Estimated by a model fitted to DFT

hafnium(IV) oxide [Pca21, #29], vacancy-nitrogen pair (V(O)–N(O)) by ML-predicted HSE (remark: shallow levels aren't counted) → trap depth Ec − Et (0/-1) 1.91 eV
4H-carborundum [P63mc, #186], scandium-indium pair (Sc(Si)–In(Si)) by ML-HSE → association energy ((In(Si)–Sc(Si))^-2 formed from In(Si)^-1 + Sc(Si)^-1, > 0 is attractive) -0.51 eV
elemental silicon, lithium-chlorine pair (Li(i)–Cl(i)) by estimated HSE → association energy ((Cl(i)–Li(i))^+1 formed from Cl(i)^0 + Li(i)^+1, > 0 is attractive) 0.36 eV
α-aluminum(III) oxide, sulfur-carbon pair (S(O)–C(O)) by ML-estimated HSE (remark: shallow levels aren't counted) → trap level Et − Ev (+1/0) 3.17 eV
β-gallium sesquioxide, complex formed by the vanadium interstitial and an oxygen-site vacancy by surrogate HSE → association energy ((V(O)–vanadium(i))^+1 formed from V(O)^0 + vanadium(i)^+1, > 0 is attractive) 0.54 eV
aluminium nitride, niobium-arsenic pair (Nb(Al)–As(N)) by ML-predicted HSE (remark: shallow levels aren't counted) → trap level Et − Ev (-1/-2) 5.52 eV
baddeleyite (zirconium(IV) oxide), scandium-lutetium pair (Sc(Zr)–Lu(Zr)) by ML-predicted HSE → association energy (EF = Ev + Eg/2, > 0 is attractive) -0.15 eV
HfZrO4 [Pc], Mn migration by the interstitial mechanism, ordered ferroelectric, charge 0 by ML-estimated HSE → migration barrier 2 eV
rutile germanium(IV) oxide [P42/mnm, #136], interstitial vanadium diffusion, +2 charge state by estimated r²SCAN → migration barrier 1.06 eV
β-trisilicon tetranitride, magnesium-beryllium pair (Mg(Si)–Be(Si)) by ML-HSE (remark: shallow levels aren't counted) → trap level Et − Ev (-1/-2) 1.35 eV
gallium mononitride, fluorine-carbon pair (F(i)–C(N)) by ML-HSE (remark: shallow levels aren't counted) → trap depth Ec − Et (+2/0) 2.28 eV
bixbyite scandium sesquioxide, sulfur-iron pair (S(O)–Fe(Sc)) by ML-estimated HSE (remark: shallow levels aren't counted) → trap depth Ec − Et (-2/-3) 0.03 eV
rutile tin(IV) oxide [P42/mnm, #136], interstitial germanium (Ge(i)) diffusion, +4 charge state by ML-HSE → migration barrier 0.58 eV
gallium monoarsenide, chromium-nickel pair (Cr(i)–Ni(Ga)) by ML-HSE (remark: shallow levels aren't counted) → trap level Et − Ev (0/-1) 1.29 eV
quartz (silicon(IV) oxide) [P3221, #154], fluorine-bromine pair (F(i)–Br(O)) by estimated HSE → association energy ((Br(O)–F(i))^0 formed from Br(O)^+1 + F(i)^-1, > 0 is attractive) 2.19 eV